Approximate values: calculated results with some random noise added.

The E_bind for neutral defects (positive = bound) that approximate HSE assigns to the sodium–vacancy complex (Na_{Cu}–v_{O}) in cuprite (Cu₂O) is about -0.01 eV.
The predicted E_bind for neutral defects (positive = bound) for In on Zn's site next to a vacancy of Zn in zinc-blende ZnSe (F-43m), using approximate HSE, is 2.26 eV.
The E_bind for neutral defects (positive = bound) obtained with approximate HSE for the hydrogen–hydrogen complex (Hᵢ–Hᵢ) in sinoite (Si₂N₂O) is 4.4 eV.
In this work, the E_bind for neutral defects (positive = bound) for the selenium–selenium complex (Se_{P}–Se_{P}) in zinc-blende InP (No. 216) at the approximate HSE level is about -0.16 eV.
For Al on In's site next to Ge on In's site in bixbyite In2O3 (Ia-3), approximate HSE gives the E_bind for neutral defects (positive = bound) as about -0.14 eV.
In the case of the indium–hydrogen complex (In_{Ga}–Hᵢ) in cubic GaAs, the E_bind for neutral defects (positive = bound) from approximate HSE is -0.17 eV.
As for a vacancy of O next to a vacancy of O in InGaZnO4 (P2/m, an ordered alloy), the E_bind for neutral defects (positive = bound) with approximate HSE comes out at 0.87 eV.
As for the magnesium–magnesium complex (Mg_{Sc}–Mg_{Sc}) in bixbyite Sc₂O₃, the E_bind for neutral defects (positive = bound) with approximate HSE comes out at 0.39 eV.
Evaluating the E_bind for neutral defects (positive = bound) for the boron–vacancy complex (B_{Mg}–v_{Mg}) in B1 MgO with approximate HSE gives 6.82 eV.
